Learned estimates of DFT results for known or invented materials

With ML-r2SCAN meta-GGA, we obtain for Zn2AlSb(OH)12 (I41md) a rigidity modulus of 29.0 GPa.
Calculations on Sc2Mn3Al (C2) with ML-r2SCAN meta-GGA yield a rigidity modulus of 59 GPa.
With ML-r2SCAN meta-GGA, we obtain for Sr4Zn3Pd2Se3 (R-3m) a rigidity modulus of 25.1 GPa.
With ML-r2SCAN meta-GGA, we obtain for Pd6Cu2Au (Fmmm) a rigidity modulus of 48.8 GPa.